# Properties predicted by machine learning

compound  symmetry  system  method  remark  result
tetragonal VIr  P4/mmm  (2 0 1) face  ML-r²SCAN  -  surface energy 2.94 J/m²
cubic Ni(110)/orthorhombic MgSiN2(010)  -  -  ML-r²SCAN+rVV10  this method failed a lab check  work of separation 2.36 J/m²
orthorhombic CdSnAsP  I2_12_12_1  aluminum incorporated on the tin sublattice (Al_{Sn}), defect formation energy minimized over growth conditions  ML-r²SCAN+rVV10 with HSE06 band edges  further charges may be stable  formation energy with Fermi level in mid gap 0.55 eV
BeO  P6222  (0001) surface, from the bulk band edges  ML-r²SCAN  -  ionization energy 7.73 eV
tetragonal ZrTa8Fe18  I4/mmm  -  ML-r²SCAN, from the Fermi surface  -  mean plasma frequency 2.92 eV
Ge(111) with a Mo2C overlayer  -  -  ML-r²SCAN  -  interface energy 1.53 J/m²
BaBi2Ta2O9  I4/mmm  -  ML-HSE  -  electronic permittivity 5.23
orthorhombic Ta4Co11Rh3Au2  Cmm2  -  ML-GGA-PBEsol  -  phonon-limited resistivity at 300 K 52 μΩ cm
orthorhombic Rb2P2O6  Immm  -  ML-r²SCAN and r²SCAN+rVV10  -  electronic permittivity 2.26
Mg0.6875Hg0.3125S/In0.125Al0.1875Ga0.6875As interface, strained to GaP (001)  -  -  ML-HSE06+SOC  this method failed a lab check  hole barrier from the first layer into the second -1.65 eV
monoclinic GaSI  P2_1/m  (0 0 1) face  ML-r²SCAN  -  ionization energy 6.17 eV
triclinic Ca12IrV7O32  P1  (1 1 2) face  ML-r²SCAN  -  surface energy 0.74 J/m²
C6H13NO3  P-1  -  ML-r²SCAN  -  bulk modulus 14.5 GPa
LuTi/a-Al2O3  -  -  ML-r²SCAN  a learned potential made the glass; this method failed a lab check  effective work function 3.37 eV
orthorhombic Sb2S3(100)/trigonal ZrSe2(0001) heterojunction  -  -  ML-r²SCAN+rVV10 with HSE06 band edges  -  valence offset (film less substrate) 0.01 eV
amorphous Hf40Ta38Y22 oxide  -  -  ML-r²SCAN with HSE06's shift  a learned potential made the glass; this method failed a lab check  predicted Tauc gap 4.96 eV
Lu2Mn2O7  Fd-3m  Lu migration by the vacancy mechanism, charge: 3, path: the easiest  ML-r²SCAN+U on a learned potential's paths  -  migration barrier 2.77 eV
tetragonal HfFeRuP2  P4mm  -  ML-r²SCAN  -  shear modulus 101 GPa
trigonal YScAg2Sn2  P3m1  -  ML-r²SCAN  -  formation energy -0.57 eV per atom
orthorhombic YPd5Ag4  Cmmm  -  ML-r²SCAN  -  shear modulus 42.2 GPa
triclinic SrCu2Pd5O12  P-1  -  ML-r²SCAN+rVV10, without spin-orbit coupling, over all directions  -  electron effective mass 2.34 electron masses
orthorhombic Mn5Ru6Au  Immm  -  ML-r²SCAN  -  bulk modulus 199 GPa
Pnma Ca3SiO(110) on P63/mmc ScAl3C3(0001)  -  -  ML-r²SCAN+rVV10 with HSE06 band edges  -  valence offset (film less substrate) 0.53 eV
glassy Se-As-Ga (24 at.% As and 14 at.% Ga, balance Se)  -  -  ML-r²SCAN+D3  a learned potential made the glass  formation energy -0.20 eV/atom